Please note that all values here are machine-learned estimates of the indicated method's results, not actual calculations or measurements. Some random noise has been added.

If you need the segregation energy (negative when the best interface site is more stable than a site inside the semiconductor) for the PdIn/Ge(001) interface with the W interstitial (remark: an idealized interface), ML-predicted r2SCAN gives -1.9 eV.
ML-predicted r2SCAN puts the interfacial work of separation for the interface between TiN(001) and Ti-ended Ti3AlC2(0001) (312 MAX structure) containing O at 0.36 monolayer coverage (remark: not checked against measurements) at 1.1 J/m2.
The value we adopt for the ML-predicted HSE06 pair binding energy (neutral charge states, negative if unbound) of the Au interstitial in the first coordination shell of Ca at a site normally held by In in zinc-blende InP is 1.40 eV.
System: the defect in Ge made by adding one Co atom in an interstitial position to the dopant-decorated vacancy PV; functional: ML-predicted HSE06; trap binding energy (last interstitial only, all species neutral, positive if trapped): 4.10 eV.
Within ML-predicted r2SCAN, the interfacial dopant segregation energy for an extra Zr atom between lattice sites at the Ge(001) face beneath a layer of Ca5Si3 (relaxed from COD 1525743) (remark: an idealized interface) comes to -2.6 eV.
The short answer is that the ML-predicted r2SCAN best-site segregation energy for interstitial Cu at the interface between Hf3Si2 and Si(001) (remark: an idealized interface) is -1.6 eV.
Based on ML-predicted r2SCAN+rVV10, the relaxed adhesion energy (work per area to split the interface, minimized over which surface keeps the impurity) for orthorhombic perovskite-type CaSnO3(001) coated with Ir(111), with S at 0.14 monolayer coverage at the boundary (remark: this method failed a lab check: a work of adhesion's change between two substrates) is estimated at 1.0 J/m2.
System: Ta substituting for Ge next to a vacancy left by a missing O atom in GeO2 (P42/mnm); functional: ML-predicted HSE06; pair binding energy (neutral charge states, negative if unbound): -0.68 eV.
The ML-predicted r2SCAN number for the dopant segregation energy (positive if the dopant prefers the semiconductor interior to every interface site) of C substituting for Si at the interface of Si(001) with an overlayer of ScGa2 (remark: an idealized interface) is -0.9 eV.
Note that the ML-predicted HSE06 capture energy (drop in energy on adding one neutral interstitial to the neutral cluster) for the complex formed when Zr at an interstitial site joins the Zn3V cluster in Ge is 2.1 eV.
At the ML-predicted r2SCAN level, the solute segregation energy (energy with the dopant at its preferred interface site less that with it in the semiconductor) for interstitial Cr at the junction of MoAl5 (relaxed from COD 1522874) and Si(111) (remark: an idealized interface) is -2.1 eV.
With the ML-predicted r2SCAN functional, the relaxed work of separation (cost per unit area of detaching the film, with the impurity on the more favourable face) for a film of Cu(001) on WC-ended W2C(110) (ζ-Fe2N structure) with Cl impurities at 1.1e15 cm⁻² at the interface (remark: not checked against measurements) works out to 1.3 J/m².
Within the ML-predicted HSE06 approximation, the total cluster binding energy for a vacancy with one C and one In on neighbouring lattice sites in Ge (Fd-3m) (remark: all defects neutral) takes the value 1.3 eV.
According to ML-predicted r2SCAN, the dopant segregation energy for interstitial Cu in the interfacial region of Ag/Si(110) (remark: an idealized interface) equals -1.42 eV.
In this work, the relaxed interfacial work of separation for the Al(001)/TiSi2(001) (C49 structure) junction incorporating 0.42 ML of C (remark: this method has passed no lab check, and failed one on pairs that react) at the ML-predicted r2SCAN+rVV10 level is about 2.1 J/m2.
The interfacial dopant segregation energy that ML-predicted r2SCAN assigns to interstitial Pt in the interfacial region of YGe (CrB type)/Si(001) (remark: an idealized interface) is -2.6 eV.
With ML-predicted HSE06, the neutral complex binding energy for an extra Cr atom between lattice sites in the first coordination shell of one Ta atom in an interstitial position in cubic BN is about 3.8 eV.
